| Compound | Symmetry | Case | Method | Result |
|---|---|---|---|---|
| Ag8Be15Al8HTe32 | P-4, no. 81 | - | ML-HSEsol | estimated band gap 0.00 eV |
| CsPbBr3(110) (Pm-3m)/BN(110) (F-43m) | - | - | ML-r2SCAN+rVV10 with HSE06 band edges | band offset VBM(CsPbBr3) − VBM(BN) 2.21 eV |
| Eu5Cd2Sb5O | Cmcm, no. 63 | point defect V_O⁰, O-rich | ML-r2SCAN | E_f 5.36 eV |
| GdLa4O8 | Cm, no. 8 | - | ML-HSE06 | CBM effective mass 4.3 m₀ |